Surrogate-model predictions

beta-silicon nitride [P6$_3$/m], antisite Si on the N sublattice next to a Sn-on-Si substitution (SiN–SnSi) by ML-DFT-HSE06 (remark: shallow levels aren't counted) → transition level above valence band (+3/+2) 1.05 eV
diamond cubic Si [Fd-3m], Se on Si's site next to interstitial Be by surrogate DFT-HSE06 (remark: shallow levels aren't counted) → transition level above valence band (+2/+1) 0.56 eV
monoclinic HfO2 [P21/c], Lu on Hf's site next to interstitial Na by ML-DFT-HSE06 (remark: shallow levels aren't counted) → transition level above valence band (+1/0) 0.29 eV
theta-alumina, N-on-O substitution next to a Te-on-O substitution (NO–TeO) by estimated DFT-HSE06 (remark: shallow levels aren't counted) → transition level above valence band (+1/0) 2.94 eV
2H-tungsten diselenide, Br-on-Se substitution next to Mn at an interstitial site (Br$_{\mathrm{Se}}$–Mn$_{\mathrm{i}}$) by ML-DFT-HSE06 (remark: shallow levels aren't counted) → transition level above valence band (+3/+2) 0.35 eV
zinc-blende AlAs [F-43m], Ag on Al's site next to a vacancy of Al by surrogate DFT-HSE06 (remark: shallow levels aren't counted) → transition level above valence band (-1/-2) 1.08 eV
4H-SiC [P63mc], N on Si's site next to O on C's site by estimated DFT-HSE06 (remark: shallow levels aren't counted) → transition level above valence band (0/-1) 2.92 eV
zinc-blende gallium antimonide, missing Ga atom next to O at an interstitial site (v$_{\mathrm{Ga}}$–O$_{\mathrm{i}}$) by ML-DFT-HSE06 (remark: shallow levels aren't counted) → transition level above valence band (-2/-3) 0.54 eV
cubic diamond (carbon), substitutional I impurity next to a substitutional P impurity (IC–PC) by estimated DFT-HSE06 (remark: shallow levels aren't counted) → transition level above valence band (+4/+3) 0.32 eV
β-gallium oxide [C2/m], Be-on-Ga substitution next to a Sc-on-Ga substitution (BeGa–ScGa) by ML-DFT-HSE06 (remark: shallow levels aren't counted) → transition level above valence band (0/-1) 1.17 eV
α-quartz silica [P3$_2$21], Ag-on-Si substitution next to an O interstitial (Ag$_{\mathrm{Si}}$–O$_{\mathrm{i}}$) by surrogate DFT-HSE06 (remark: shallow levels aren't counted) → transition level above valence band (+1/0) 1.26 eV
monoclinic zirconia, C-on-Zr substitution next to Na at an interstitial site (C$_{\mathrm{Zr}}$–Na$_{\mathrm{i}}$) by estimated DFT-HSE06 (remark: shallow levels aren't counted) → transition level above valence band (-3/-4) 5.15 eV
zinc-blende cadmium telluride, I-on-Te substitution next to a Ti-on-Cd substitution (ITe–TiCd) by ML-DFT-HSE06 (remark: shallow levels aren't counted) → transition level above valence band (+3/+1) 0.31 eV
zinc-blende gallium arsenide [F$\bar{4}$3m], Cl-on-As substitution next to a Sn-on-Ga substitution (ClAs–SnGa) by ML-estimated DFT-HSE06 (remark: shallow levels aren't counted) → transition level above valence band (+1/-1) 1.3 eV
rutile germanium dioxide [P4$_2$/mnm], Y-on-Ge substitution next to F at an interstitial site (Y$_{\mathrm{Ge}}$–F$_{\mathrm{i}}$) by surrogate DFT-HSE06 (remark: shallow levels aren't counted) → transition level above valence band (+1/0) 0.23 eV
rutile TiO2 [P42/mnm], interstitial Na next to interstitial vanadium (V, which isn't a vacancy) by estimated DFT-HSE06 (remark: shallow levels aren't counted) → transition level above valence band (+2/+1) 3 eV
fluorite calcium fluoride, Be-on-Ca substitution next to an O-on-F substitution (BeCa–OF) by ML-predicted DFT-HSE06 (remark: shallow levels aren't counted) → transition level above valence band (-1/-3) 9.3 eV
ordered Hf$_{0.5}$Zr$_{0.5}$O$_2$ [Pc], Y-on-Zr substitution next to a missing Hf atom (YZr–VHf), an ordered alloy by ML-estimated DFT-HSE06 (remark: shallow levels aren't counted) → transition level above valence band (-3/-5) 2.17 eV
bixbyite indium oxide, Ag-on-In substitution next to a missing O atom (AgIn–VO) by ML-estimated DFT-HSE06 (remark: shallow levels aren't counted) → transition level above valence band (+1/0) 0.77 eV
rutile tin dioxide, Ga-on-O substitution next to C at an interstitial site (Ga$_{\mathrm{O}}$–C$_{\mathrm{i}}$) by ML-predicted DFT-HSE06 (remark: shallow levels aren't counted) → transition level above valence band (+1/0) 2.76 eV
cubic yttrium oxide, Be at an interstitial site next to H at an interstitial site (Be$_{\mathrm{i}}$–H$_{\mathrm{i}}$) by ML-predicted DFT-HSE06 (remark: shallow levels aren't counted) → transition level above valence band (+3/+1) 2.66 eV
hexagonal lanthanum oxide, Ge-on-La substitution next to a Zn-on-La substitution (GeLa–ZnLa) by ML-predicted DFT-HSE06 (remark: shallow levels aren't counted) → transition level above valence band (-4/-6) 5.15 eV
IGZO (InGaZnO$_4$) [P2/m], Co at an interstitial site next to an O interstitial (Co$_{\mathrm{i}}$–O$_{\mathrm{i}}$), an ordered alloy by ML-DFT-HSE06 (remark: shallow levels aren't counted) → transition level above valence band (0/-1) 2.8 eV
disilicon dinitride oxide (Si$_2$N$_2$O) [Cmc2$_1$], Be at an interstitial site next to Li at an interstitial site (Be$_{\mathrm{i}}$–Li$_{\mathrm{i}}$) by ML-DFT-HSE06 (remark: shallow levels aren't counted) → transition level above valence band (+3/+1) 2.72 eV